Properties predicted by machine learning for possibly hypothetical materials (not first-principles results):

B$_{12}$H$_{14}$N$_2$Cl$_2$ in P-1 by ML-r2SCAN+rVV10 → average electron effective mass 3.8 m₀
EuTlPS$_4$ in P-1 by ML-r2SCAN+rVV10 → average electron effective mass 0.83 m₀
C12H16Se4Na in C2/c by ML-r2SCAN+rVV10 → average electron effective mass 2.76 m₀
Na(H2SeO3)(HSeO3) in Pc by ML-r²SCAN → average electron effective mass 2.44 m₀
Ag$_3$SbO$_3$ in I-43m by ML-r²SCAN → average electron effective mass 1.11 m₀
InTl$_2$PbBr$_4$ in P2/m by ML-r2SCAN+rVV10 → average electron effective mass 0.32 m₀
MgSiHgSb2As2 in P21/m by ML-r2SCAN+rVV10 → average electron effective mass 0.214 m₀
PaSr$_2$Rb$_3$O$_6$ in C2/m by ML-r²SCAN → average electron effective mass 9.6 m₀
TcTl$_2$I$_4$Br$_2$ in C2/m by ML-r2SCAN+rVV10 → average electron effective mass 1.54 m₀
C$_{12}$H$_{14}$N$_2$NiO$_4$ in C2/c by ML-r2SCAN+rVV10 → average electron effective mass 6.4 m₀
Sb2Te2O7 in C2/m by ML-r2SCAN+rVV10 → average electron effective mass 0.85 m₀
CsRb2N2Cl9 in P-3m1 by ML-r2SCAN+rVV10 → average electron effective mass 0.99 m₀